Estimates from a network trained on simulations for known or invented materials:

ML-r²SCAN predicts that BaTaO2P (Cc) has a mh of 0.7 m₀.

ML-r2SCAN+U gives V₂Cl₃F (C2/m, #12) a mh of 17 m₀.

ML-r2SCAN+rVV10 gives LiBiBr₄ (C2/m, #12) a mh of 1.4 m₀.

ML-r2SCAN+rVV10 gives NiPSe₃ (C2/m, #12) a mh of 1.4 m₀.

ML-r²SCAN predicts that AgInGeS4 (I-4) has a mh of 1.7 m₀.

ML-r2SCAN+U gives GaVMoO₆ (P4₂nm, #102) a mh of 8 m₀.

ML-r2SCAN+U gives MgTlCrInF₆ (P2₁/m, #11) a mh of 8 m₀.

ML-r2SCAN+rVV10 gives MgGa2SnAs4 (Cmcm) a mh of 0.5 m₀.

ML-r2SCAN+U gives MoNi(PO₄)₂ (Cc, #9) a mh of 9 m₀.

ML-r2SCAN, averaged at 300 K, over all directions gives Mg₃Al₄P₄N₂ (P3̄m1, #164) an average hole effective mass of 0.7 m₀.

ML-r²SCAN predicts that Sc(TeO₃)F (P2₁/m, #11) has a mh of 2.2 m₀.

ML-r²SCAN gives CaMg₃V₂GeO₁₁ (P2₁/c, #14) a mh of 9 m₀.

ML-r2SCAN+rVV10 gives Ba2CaBi2 (Ibam) a mh of 0.4 m₀.

ML-r2SCAN+rVV10 gives CsKSe2 (Pmmn) a mh of 1.8 m₀.

ML-r2SCAN+rVV10, averaged at 300 K gives K₃InF₆ (R3̄, #148) an average hole effective mass of 27 m₀.

ML-r2SCAN+rVV10 predicts that NbH₉C₇N (F222, #22) has a mh of 9 m₀.